A fitted model's guesses for real and hypothetical materials (not first-principles results):

Within ML-r²SCAN+rVV10, Fm-3m KCl(100) on Pnnm OsSb2(110), fit 3 is found to have an interface dipole potential of -0.63 eV. tetragonal W7Pt2Ta4Hf in I4/mmm was studied in ML-r²SCAN, where its reflectivity at 450 nm equals 52.6 %. trigonal Sn3PoN5 in P-3m1 was studied in ML-r²SCAN, where its ⟨ωph⟩ equals 337 cm-1. hexagonal AlZnGd3S7 in P6_3 was studied in ML-r²SCAN, where its cohesive energy equals 5.03 eV/atom.